Approximate values from a learned model for real and hypothetical materials:

- Tb3O4 (C2/m): ML-r²SCAN+rVV10 (remark: 4f levels left out) estimated electronic band gap 1.04 eV
- ScIn2N3 (Pc): ML-r²SCAN estimated electronic band gap 1.38 eV
- RhTe6Br3 (R-3c): ML-r²SCAN+rVV10 estimated electronic band gap 1.14 eV
- CsPrIr4Si4 (R3): ML-r²SCAN (remark: 4f levels left out) estimated electronic band gap 0.00 eV
- Rb7Mg3Os2As2O12F9 (P4/nmm): ML-r²SCAN estimated electronic band gap 0.78 eV
- RbInSe2 (R-3m): ML-r²SCAN+rVV10 estimated electronic band gap 1.60 eV
- Ta2V3Si (P63/mmc): ML-r²SCAN estimated electronic band gap 0.00 eV
- SrLa12Sc10TiO36 (P1): ML-r²SCANh estimated electronic band gap 4.89 eV